Machine-learning estimates for known or invented materials

With ML-DFT (r2SCAN), we obtain for Y12Re5C15 (P-62m) a plasma frequency of 1.50 eV.
Calculations on Pr2TaAl (P4/mmm) with ML-DFT (r2SCAN) yield a plasma frequency of 3.82 eV.
Calculations on TbHf6Re2Sb2Ru8 (P2) with ML-DFT (r2SCAN) yield a plasma frequency of 2.49 eV.
With ML-DFT (r2SCAN), we obtain for TiTaPd (R-3m) a plasma frequency of 3.83 eV.
With ML-DFT (r2SCAN), we obtain for Mg4RhIrGe2 (P-6m2) a plasma frequency of 5.03 eV.
With ML-DFT (r2SCAN), we obtain for ErPd2Ge (Pnma) a plasma frequency of 2.43 eV.
With ML-DFT (r2SCAN), we obtain for NiZn15 (P-6m2) a plasma frequency of 7.06 eV.
With ML-DFT (r2SCAN), we obtain for Sc2CoNi4Pd3 (Pmmn) a plasma frequency of 3.30 eV.